Estimated by a model fitted to DFT

At the surrogate r2SCAN+rVV10 level, I4/mmm VNi3(101) on Fddd TiSi2(001) shows a separation work of 4.6 J/m^2.
According to surrogate r2SCAN+rVV10, a CaMg2As2(0001) [P-3m1]/CeO2(111) [Fm-3m] stack has a separation work of 0.97 J/m^2.
At the surrogate r2SCAN+rVV10 level, Pm-3n V3Sb(110) on P21/m Nb2Se3(10-1) shows a separation work of 2.96 J/m^2.
At the surrogate r2SCAN+rVV10 level, a SrAgP(0001) [P63/mmc]/CaCd2P2(0001) [P-3m1] stack shows a separation work of 1.26 J/m^2.
At the surrogate r2SCAN+rVV10 level, Pm-3m Ti3InN(100) on P-3m1 Ta2C(0001) shows a separation work of 4.16 J/m^2.
At the surrogate r2SCAN+rVV10 level, a Cu6Sn5(001) [C2/c]/PdS2(001) [Pbca] stack (remark: this method failed a lab check: work of separation) shows a separation work of 0.71 J/m^2.
At the surrogate r2SCAN+rVV10 level, a WC(10-10) [P-6m2]/CaMg2As2(0001) [P-3m1] stack (remark: this method failed a lab check: work of separation) shows a separation work of 1.33 J/m^2.
At the surrogate r2SCAN+rVV10 level, an YZn(111) [Pm-3m]/GeO2(101) [P42/mnm] stack (remark: this method failed a lab check: work of separation) shows a separation work of 3.42 J/m^2.
According to surrogate r2SCAN+rVV10, a Ba2ZnN2(110) [I4/mmm]/MgMoN2(10-10) [P63/mmc] stack has a separation work of 1.64 J/m^2.
At the surrogate r2SCAN+rVV10 level, Fm-3m KBr(100) on Immm Rb2PtS2(001) shows a separation work of 0.31 J/m^2.
At the surrogate r2SCAN+rVV10 level, a TmAu(100) [Pm-3m]/CaCl2(010) [Pnnm] stack (remark: this method failed a lab check: work of separation) shows a separation work of 0.69 J/m^2.
At the surrogate r2SCAN+rVV10 level, a BaPd(010) [Cmcm]/WSi2(101) [I4/mmm] stack shows a separation work of 1.68 J/m^2.
According to surrogate r2SCAN+rVV10, a Co(0001) [P63/mmc]/Cs(100) [Im-3m] stack has a separation work of 1.06 J/m^2.
At the surrogate r2SCAN+rVV10 level, I-42d CuBS2(103) on C2/c Nb2O5(100) shows a separation work of 0.63 J/m^2.
At the surrogate r2SCAN+rVV10 level, P4/mmm K2PdCl4(201) on R-3m Ge4As2Te7(0001) shows a separation work of 0.19 J/m^2.
According to surrogate r2SCAN+rVV10, a NbRu(110) [P4/mmm]/V3B4(001) [Immm] stack has a separation work of 5.26 J/m^2.
According to surrogate r2SCAN+rVV10, a ZrRh3(100) [Pm-3m]/InN(10-10) [P63mc] stack (remark: this method failed a lab check: work of separation) has a separation work of 2.96 J/m^2.
At the surrogate r2SCAN+rVV10 level, a Ni2Si(001) [Pnma]/ZrO2(110) [Pca21] stack (remark: this method failed a lab check: work of separation) shows a separation work of 2.51 J/m^2.
According to surrogate r2SCAN+rVV10, a HfN(100) [Fm-3m]/ThTe(110) [Pm-3m] stack has a separation work of 1.5 J/m^2.
At the surrogate r2SCAN+rVV10 level, a MgPdF6(0001) [R-3]/CaCO3(10-14) [R-3c] stack shows a separation work of 0.71 J/m^2.
At the surrogate r2SCAN+rVV10 level, an Os(10-10) [P63/mmc]/SrGa4(112) [I4/mmm] stack shows a separation work of 3.32 J/m^2.
At the surrogate r2SCAN+rVV10 level, a KPrO2(10-14) [R-3m]/RuSi(100) [P213] stack shows a separation work of 1.04 J/m^2.
At the surrogate r2SCAN+rVV10 level, a Co(110) [Fm-3m]/InN(0001)B [P63mc] stack (remark: this method failed a lab check: work of separation) shows a separation work of 2.98 J/m^2.
At the surrogate r2SCAN+rVV10 level, a VNi3(112) [I4/mmm]/Ni3Sn4(100) [C2/m] stack shows a separation work of 3.19 J/m^2.